# Output of a DFT surrogate (not first-principles results)

Calculations on a-Ge$_{44}$Te$_{53}$Ti$_{3}$ with ML-r2SCAN+rVV10 (remark: a learned potential made the glass) yield a density of 5.48 g/cm3.